Formula; Functional; Volumetric mass density [g/cm^3]
amorphous Si68Ta32 oxynitride with 34% N; an ML model of a learned potential; 4.37
melt-quenched amorphous Si19.5La13.4Al7.7O36.2N23.1; an ML model of a learned potential; 4.29
melt-quenched amorphous Mg28.1Si18O33.4N20.5; an ML model of a learned potential; 2.85
melt-quenched amorphous silicon-arsenic-tellurium-selenium (20 at.% Si, 33 at.% As, 24 at.% Te and 23 at.% Se); an ML model of a learned potential; 4.10
amorphous Al15Ge17Se37S31; an ML model of a learned potential; 3.25
melt-quenched amorphous germanium-silicon-arsenic-tellurium (24 at.% Ge, 39 at.% Si, 25 at.% As and 12 at.% Te); an ML model of a learned potential; 4.35
melt-quenched amorphous Si-Ta-Ti-O (cation ratio Si:Ta:Ti = 64:32:4); an ML model of a learned potential; 3.75
melt-quenched amorphous aluminum-selenium-sulfur (29 at.% Al, 51 at.% Se and 20 at.% S); an ML model of a learned potential; 3.45
melt-quenched amorphous selenium-sulfur (58 at.% Se and 42 at.% S); an ML model of a learned potential; 3.22
melt-quenched amorphous gallium-germanium-tellurium-oxygen (19 at.% Ga, 18 at.% Ge, 44 at.% Te and 19 at.% O); an ML model of a learned potential; 4.95
amorphous Ge32Al30Ga33Se5; an ML model of a learned potential; 4.35
amorphous As96Ti4 oxide; an ML model of a learned potential; 3.54
amorphous Ti56As35La9 oxynitride with 40% N; an ML model of a learned potential; 4.69
melt-quenched amorphous gallium-germanium-silicon-antimony-selenium (5 at.% Ga, 28 at.% Ge, 6 at.% Si, 23 at.% Sb and 38 at.% Se); an ML model of a learned potential; 4.87
melt-quenched amorphous gallium-germanium-selenium-sulfur (4 at.% Ga, 38 at.% Ge, 44 at.% Se and 14 at.% S); an ML model of a learned potential; 4.25
melt-quenched amorphous germanium-silicon-arsenic-selenium (9 at.% Ge, 9 at.% Si, 3 at.% As and 79 at.% Se); an ML model of a learned potential; 3.75